{"formula": "CaCu₆Nb₈", "sg": "Pm", "xc": "ML-r2SCAN meta-GGA", "intensity reflection coefficient at 450 nm [%]": 54.9}
{"formula": "Y₂MgPtO₆", "sg": "P2₁/c", "case": "at 300 K", "xc": "ML-r2SCAN meta-GGA", "heat-capacity-weighted anharmonic phonon linewidth as a percentage of frequency": 1.83}
{"formula": "ZnUO4", "sg": "Cmmm", "xc": "ML-r2SCAN meta-GGA", "average LO phonon energy [meV]": 61.6}
{"formula": "NaMgGeSi₂N₅", "sg": "P2₁", "xc": "ML-r2SCAN, of the electrons alone, at long wavelengths", "double refraction": 0.051}
{"formula": "ScMnAl₄", "sg": "I4/mmm", "xc": "ML-r2SCAN meta-GGA", "imaginary part of the interband dielectric function at 5 eV": 10.2}
{"formula": "SrTi₃Al₇InSnPt", "sg": "P2/m", "xc": "ML-r2SCAN meta-GGA", "(ρλ)_max (worst transport axis) [×10⁻¹⁶ Ω m²]": 62}
{"formula": "Ra2Sr4Cu2HgGe6O21", "sg": "P-1", "case": "at 300 K", "xc": "ML-r2SCAN meta-GGA", "κL along c [W/(m K)]": 1.24}
{"formula": "orthorhombic Ir₃Si₄(100) on top of tetragonal Hf₂Si(001)", "xc": "ML-r2SCAN+rVV10", "work function difference (Ir₃Si₄ minus Hf₂Si) [eV]": 0.32}